Surrogate-model predictions

At the estimated HSE06 level, one Mg atom in place of a host Ga atom paired with the O interstitial at nearest-neighbour distance in ZB GaAs shows a defect-pair binding energy for Mg_Ga(-1) + O_i(0) → Mg_Ga–O_i(-1) of 0.3 eV.
According to ML-estimated HSE06, the nearest-neighbour configuration of the Ag_Zn substitutional defect and Zr substituting for Zn in B4 ZnO has a binding energy for E_F pinned at mid-gap of 1.06 eV.
At the ML-predicted HSE06 level, a nearest-neighbor pair of a copper interstitial and scandium in place of one hafnium atom in polar orthorhombic HfO2 (remark: shallow levels aren't counted) shows a +2/+1 thermodynamic level (from VBM) of 0.75 eV.
At the ML-HSE06 level, Ta on Si's site next to interstitial Li in 4H-SiC shows a binding energy (positive if they attract) (Ta_Si(0) + Li_i(+1) → Ta_Si–Li_i(+1)) of 0.59 eV.
At the ML-HSE06 level, Zn occupying one Al site in the first coordination shell of substitutional Sn on the Al site in corundum (Al2O3) shows a binding energy associated with Sn_Al(+1) + Zn_Al(0) → Sn_Al–Zn_Al(+1) of 0.11 eV.
At the ML-HSE06 level, Mo substituting for In as a nearest neighbour of Ti on the In sublattice in bixbyite In2O3 (Ia-3) shows a binding energy of the neutral pair of -0.29 eV.
At the ML-predicted HSE06 level, substitutional Ga on the Zr site and substitutional Na on the Zr site on neighbouring sites in HfZrO4 (Pc) (an ordered alloy) (remark: shallow levels aren't counted) shows a ε(-1/-2) above the valence band maximum of 1.24 eV.
At the surrogate HSE06 level, Mn on interstitial sites carrying total charge +1 in TiO2 (rutile) shows a migration energy of 1.16 eV.
At the ML-predicted HSE06 level, the 1NN complex of Ga occupying one Al site with substitutional Mn on the Al site in wurtzite AlN (P63mc) (remark: shallow levels aren't counted) shows a transition level above valence band (+1/0) of 1.33 eV.
According to estimated r2SCAN, diffusing Nb interstitials with charge -1 in AlAs (F-43m) (zinc-blende) has a migration barrier of 1.8 eV.
At the ML-predicted HSE06 level, Ga replacing a Sr atom next to substitutional Ge on the Ti sublattice in tetragonal SrTiO3 shows a complex binding energy with E_F at the conduction band's bottom of -0.06 eV.
At the estimated HSE06 level, the first-neighbour pair formed by a single Cl atom replacing N and Y on the Ga sublattice in wurtzite GaN (remark: shallow levels aren't counted) shows a +2/0 thermodynamic level (from VBM) of 3.04 eV.